Wherever a method is named below, the value is a machine-learned estimate of what it would give, not a calculation or measurement. Some random noise has been added.

With the ML-predicted r2SCAN functional, the relaxed film-substrate work of separation for the Pt(001)/Re-ended rhenium diboride-type ReB2(0001) boundary decorated with 12.6 atoms/nm² of N (remark: not checked against measurements) works out to 1.97 J/m².
Result for rhombohedral trifluoride-type AlF3(01-12) coated with W(110), with 9.7 F atoms per square nanometre at the boundary (remark: not checked against measurements), ML-predicted r2SCAN level, interfacial work of separation (both surfaces relaxed, impurity retained by the one that binds it more strongly): 0.8 J/m2.
In the case of the Ni(111)/rutile-type RuO2(100) interface after the addition of N at 0.09 monolayer coverage (remark: not checked against measurements), the film-substrate work of separation (including relaxation, with the impurity remaining on the surface where it is more stable) from ML-predicted r2SCAN is 1.92 J/m2.
In the case of an overlayer of Sr(111) on N-ended ε-Fe2N-type Ta2N(-12-11) with 9.8e14 S atoms per square centimetre at the buried interface (remark: not checked against measurements), the relaxed separation energy per unit area from ML-predicted r2SCAN is 0.63 J/m².
Going by ML-predicted r2SCAN+rVV10, the relaxed film-substrate work of separation for a layer of TiN(001) on a substrate of Pd2Si(11-21) (Fe2P structure) with 13.2 atoms/nm² of B sandwiched between them (remark: this method has passed no lab check, and failed one on pairs that react) should be 2.4 J/m².
The ML-predicted r2SCAN+rVV10 data give the relaxed work of separation for the Li(110)/Nb-ended aluminium diboride-type NbB2(0001) boundary decorated with 6.0e14 atoms/cm² of Cl (remark: this method has passed no lab check, and failed one on pairs that react) as about 0.9 J/m2.
What does ML-predicted r2SCAN give for the relaxed work of separation (cost per unit area of detaching the film, with the impurity on the more favourable face) of RuAl(110) on MnP-type NiGe(011) with an amount of F equivalent to 0.14 ML between them (remark: not checked against measurements)? 2.1 J/m².
[ML-predicted r2SCAN+rVV10] The relaxed film-substrate work of separation for the Cr(110)/tetragonal zirconia-type HfO2(101) boundary decorated with N impurities at 1.2e15 cm⁻² (remark: this method failed a lab check: a work of adhesion's change between two substrates) is 1.5 J/m2.
Note that the ML-predicted r2SCAN+rVV10 interfacial work of separation (both surfaces relaxed, impurity retained by the one that binds it more strongly) for Ir(111) on orthorhombic perovskite-type CaSnO3(001) with 2.2e14 S atoms per square centimetre between them (remark: this method failed a lab check: a work of adhesion's change between two substrates) is 1.0 J/m².
